# Learned estimates of DFT results for known or invented materials

triclinic Cu$_3$Ca$_{16}$O$_{19}$ (space group P1, #1) by ML-r2SCAN+U -> bulk elastic modulus 115 GPa
orthorhombic YCu$_3$Ga$_2$ (space group Cmmm, #65) by ML-r2SCAN meta-GGA -> bulk elastic modulus 115 GPa
tetragonal vanadium(II) sulfide (VS) (space group P4/nmm, #129) by ML-r2SCAN+rVV10 -> bulk elastic modulus 51.2 GPa
trigonal Pr$_{13}$Hf$_{16}$N$_{30}$ (space group P$\bar{3}$m1, #164) by ML-r2SCAN meta-GGA -> bulk elastic modulus 200 GPa
HgGeS3 (space group Cm) by ML-r2SCAN+D4 -> bulk elastic modulus 27.0 GPa
hexagonal B$_6$O$_3$N$_4$ (space group P$\bar{6}$2m, #189) by ML-r2SCAN meta-GGA -> bulk elastic modulus 93 GPa
Pr2MgGe2 (space group P4/mbm) by ML-r2SCAN meta-GGA -> bulk elastic modulus 69 GPa
rhombohedral InGeS$_3$ (space group R$\bar{3}$, #148) by ML-r2SCAN+rVV10 -> bulk elastic modulus 35.2 GPa
orthorhombic Cs$_2$RbPa$_3$As$_6$ (space group Cmcm, #63) by ML-r2SCAN meta-GGA -> bulk elastic modulus 38.1 GPa
tetragonal Zr$_3$Ni$_4$Bi$_4$ (space group I$\bar{4}$2m, #121) by ML-r2SCAN meta-GGA -> bulk elastic modulus 105 GPa
monoclinic ZnMo$_6$Te$_6$ (space group C2, #5) by ML-r2SCAN+rVV10 -> bulk elastic modulus 37.7 GPa
triclinic Cs$_4$Rb$_4$CrO$_5$(N$_3$)$_3$F (space group P1, #1) by ML-r2SCAN+rVV10 -> bulk elastic modulus 17.6 GPa